Compound & Space group & Theory & Result \\
\hline
La6CoAu & C2/m & ML-r2SCAN+rVV10 & C12 22 GPa \\
Mg2Zn3Ge & Pmc21 & ML-r2SCAN & resistivity–mean free path product along the best axis 12.1 ×10⁻¹⁶ Ω m² \\
La2CuGe2 & C2/m & ML-r2SCAN & net spin moment 0.004 μB/atom \\
RhIr2Si2 & P-3m1 & ML-r2SCAN & net spin moment 0.000 μB/atom \\